Approximate values from a learned model for materials that may not exist (not simulated directly)

ML-r2SCAN+U gives Fe6Ta2Sc2Ca9O26 (I4/mmm, tetragonal) a vibrational free energy (200 K) of 49.3 meV/atom.